Estimated by a model fitted to DFT

Crystal & Method & Remark & Interfacial work of separation [J/m2] \\
\hline
C2/m NbAs2(10-1) on P63/mmc Ti2GaN(0001) & surrogate r2SCAN+rVV10 & - & 3.4 \\
Al (001)–O-ended PtCoO2 (0001) interface & surrogate r2SCAN+rVV10 & this method has passed no lab check, and failed one on pairs that react & 4.35 \\
P63/mmc Ti (10-10)/I4/mmm Sr3Ti2O7 (001) & surrogate r2SCAN+rVV10 & this method failed a lab check: work of separation & 2.21 \\
Pnma HfSi (001)/Pm-3m FeNi3 (110) & surrogate r2SCAN+rVV10 & - & 3.53 \\
Fd-3m Bi2Ir2O7 (100)/I41md NbP (001) & surrogate r2SCAN+rVV10 & - & 3.8 \\
Fm-3m Th (111)/Pnnm InS (101) & surrogate r2SCAN+rVV10 & this method failed a lab check: work of separation & 2.15 \\
Pnma MoGe2(101) on P21212 Pd7Se4(100) & surrogate r2SCAN+rVV10 & - & 2.65 \\
Sb(0001) on C(0001) (graphite structure) & surrogate r2SCAN+rVV10 & this method failed its lab check & 0.25 \\
P6/mmm AlB2(0001) on I4/mmm Pt2Si(101) & surrogate r2SCAN+rVV10 & - & 3.4 \\
Im-3m Ra (110)/P-3m1 Er2O2Se (01-11) & surrogate r2SCAN+rVV10 & this method failed a lab check: work of separation & 1.04 \\
R32 Ni3Se2 (01-12)/P63/m Ti3Se4 (11-20) & surrogate r2SCAN+rVV10 & - & 0.87 \\
R-3m Sb (0001)/Pm-3n Nb3Au (111) & surrogate r2SCAN+rVV10 & - & 2.37 \\